Surrogate-model predictions

Formula, Functional, Remark, Result
Al(001) on O-ended PtCoO2(0001) (delafossite structure), ML-estimated r2SCAN+rVV10, "this method has passed no lab check, and failed one on pairs that react", reversible work per unit area to separate the interface into two free surfaces 4.35 J/m^2
P42/mnm magnesium fluoride (101) on Pnma beryllium aluminate (100), ML-estimated r2SCAN+rVV10, -, work per unit area to separate the interface into two free surfaces 1.62 J/m^2
Pm-3n V3Si(100) on Fm-3m Cs2TeCl6(100), ML-estimated r2SCAN+rVV10, this method failed a lab check: work of separation, work per unit area to separate the interface into two free surfaces 0.65 J/m^2
Pm-3m YMg(110) on Pm-3m TiRu(100), ML-estimated r2SCAN+rVV10, -, work per unit area to separate the interface into two free surfaces 3.88 J/m^2
Fd-3m bismuth iridate (100) on I41md niobium phosphide (001), ML-estimated r2SCAN+rVV10, -, work per unit area to separate the interface into two free surfaces 3.8 J/m^2
P63/mmc ruthenium(0001) on Pm-3m ZrRu(100), ML-estimated r2SCAN+rVV10, -, work per unit area to separate the interface into two free surfaces 4.69 J/m^2
R-3 zinc hexafluorostannate (01-12) on R-3 ZnPtF6(01-12), ML-estimated r2SCAN+rVV10, -, work per unit area to separate the interface into two free surfaces 1.01 J/m^2
P41212 tellurium dioxide (101) on F-43m cadmium telluride (100), ML-estimated r2SCAN+rVV10, -, work per unit area to separate the interface into two free surfaces 0.38 J/m^2
P63/mcm Sc5Ge3(10-10) on P4/nmm TaMoN(001), ML-estimated r2SCAN+rVV10, -, work per unit area to separate the interface into two free surfaces 2.15 J/m^2
Fd-3m silicon(111) on I-42d cadmium silicon arsenide (110), ML-estimated r2SCAN+rVV10, -, work per unit area to separate the interface into two free surfaces 1.69 J/m^2
P-3m1 Ta2C(10-10) on R-3c Al2O3(01-12), ML-estimated r2SCAN+rVV10, this method failed a lab check: work of separation, work per unit area to separate the interface into two free surfaces 2.35 J/m^2
P6322 nickel nitride (0001) on P4/nmm SmSF(001), ML-estimated r2SCAN+rVV10, this method failed a lab check: work of separation, work per unit area to separate the interface into two free surfaces 1.98 J/m^2
Fm-3m thorium(111) on Fm-3m SnF3(111), ML-estimated r2SCAN+rVV10, this method failed a lab check: work of separation, work per unit area to separate the interface into two free surfaces 2.03 J/m^2
P4/mbm yttrium tetraboride (110) on Fm-3m thorium monophosphide (100), ML-estimated r2SCAN+rVV10, -, work per unit area to separate the interface into two free surfaces 2.21 J/m^2
Im-3m tantalum(110) on Pnnm iron diselenide (101), ML-estimated r2SCAN+rVV10, this method failed a lab check: work of separation, work per unit area to separate the interface into two free surfaces 3.2 J/m^2
P-3m1 hafnium ditelluride (0001) on I4/mmm Gd2BiO2(101), ML-estimated r2SCAN+rVV10, -, work per unit area to separate the interface into two free surfaces 0.61 J/m^2
F-43m CuCl(110) on F-43m ScAuSn(110), ML-estimated r2SCAN+rVV10, -, work per unit area to separate the interface into two free surfaces 1.26 J/m^2
P21/c calcium titanium silicate (100) on P-62m CaAgAs(10-10), ML-estimated r2SCAN+rVV10, -, work per unit area to separate the interface into two free surfaces 1.02 J/m^2
Fm-3m hafnium dodecaboride (111) on Pbcn ditungsten carbide (010), ML-estimated r2SCAN+rVV10, -, work per unit area to separate the interface into two free surfaces 5.47 J/m^2
P63/m Ba4Ta2O9(0001) on Fm-3m hafnium oxide (111), ML-estimated r2SCAN+rVV10, -, work per unit area to separate the interface into two free surfaces 0.39 J/m^2
P63/mmc AlTi4N3(0001) on I41md niobium arsenide (001), ML-estimated r2SCAN+rVV10, -, work per unit area to separate the interface into two free surfaces 4.49 J/m^2
P42/n Zr3Ge(100) on Pm-3m YZn(100), ML-estimated r2SCAN+rVV10, -, work per unit area to separate the interface into two free surfaces 2.91 J/m^2
Fm-3m Al(110) on P2/c InNbO4(010), ML-estimated r2SCAN+rVV10, this method failed a lab check: work of separation, work per unit area to separate the interface into two free surfaces 1.73 J/m^2
CuZn(110)/Ti-ended Ti2SC(0001) interface, ML-estimated r2SCAN+rVV10, "this method has passed no lab check, and failed one on pairs that react", reversible work per unit area to separate the interface into two free surfaces 3.76 J/m^2